Mg5Cu4S7 (P6_3/mmc, hexagonal)
functional: ML-r2SCAN
ΔH_f: -1.08 eV atom⁻¹

niobium metal (P6_3/mmc, hexagonal), Al in dilute solid solution
functional: ML-r2SCAN
ΔH_sol (elemental solute reference): -0.86 eV

SrBiTaO6 (P-1)
functional: ML-r2SCAN
total (electronic + ionic) dielectric constant: 15.1

tantalum metal (Fm-3m, cubic), Te in dilute solid solution
functional: ML-r2SCAN
ΔH_sol (elemental solute reference): 0.27 eV

yttrium oxysulphide (Immm, orthorhombic)
functional: ML-HSE06
predicted E_gap: 4.29 eV

V2C contact to ZnTe(110)
functional: ML-r2SCAN with HSE06 band edges
remark: this method failed a lab check
n-type Schottky barrier height: 0.87 eV

amorphous La59Ti28Y8Al5 oxide
functional: ML-r2SCAN with HSE06's shift
remark: a learned potential made the glass; this method failed a lab check
predicted Tauc gap: 4.71 eV

BiTa/a-ZrO2 interface
functional: ML-r2SCAN
remark: a learned potential made the glass
unrelaxed work of separation: 0.30 J/m2

SrCaThPo4 (P2/m)
functional: ML-r2SCAN+rVV10
κ_L (avg., isotopically pure, 300 K, r2SCAN-BTE): 2.06 W m-1 K-1

melt-quenched amorphous Si0.63Al0.37OxNy (N/(N+O) = 0.2)
functional: an ML model of a learned potential
density (d): 2.61 g/cm^3

Zr2RhFe4As4 (Pmm2, orthorhombic)
functional: ML-r2SCAN
ΔH_f: -0.54 eV atom⁻¹

Co3Si10Ni2Sn5 (R3m, rhombohedral)
functional: ML-r2SCAN
predicted E_gap: 0.00 eV

rubidium calcium bromide (P6_3cm, hexagonal)
functional: ML-r2SCAN+U+rVV10
effective mass of electrons: 0.40 m₀

SnBi2Se (R-3m)
functional: ML-r2SCAN+rVV10
ΔH_f: -0.11 eV atom⁻¹

CaLa3Rh4O12(010) surface (Pm, monoclinic)
functional: ML-r2SCAN
work function: 4.72 eV

Cs2Sr4Te5 (P-3m1, trigonal), T = 300 K
functional: ML-r2SCAN+rVV10
lattice thermal conductivity without isotope scattering: 2.01 W m-1 K-1

SrLaZnRuO6 (Pc), (010) surface
functional: ML-r2SCAN
E_vac − E_VBM: 5.40 eV

melt-quenched amorphous Sr0.61Al0.24Ta0.09Si0.06O1.315
functional: an ML model of a learned potential
density (d): 4.41 g/cm^3

CrMnCo4 (C2/m, monoclinic)
functional: ML-r2SCAN
Drude plasma frequency: 3.96 eV

Y2AuGaO5 (P31m, trigonal)
functional: ML-r2SCAN
m_h*: 1.95 m₀

Mo3GaN2(10-1) surface (Pm, monoclinic)
functional: ML-LDA
work function: 4.43 eV

Li2Ge3Te10 (P-42_1m, tetragonal), temperature: 300
functional: ML-r2SCAN+rVV10
κ_L (avg., isotopically pure, 300 K, r2SCAN-BTE): 0.53 W m-1 K-1

Cs2ZnSn (P3_121, trigonal)
functional: ML-r2SCAN
m_h*: 1.95 m₀

HfS2(0001) covered by BaAu2P4(001)
functional: ML-r2SCAN+rVV10 with HSE06 band edges
valence band discontinuity ΔE_v (positive if higher in BaAu2P4): 1.23 eV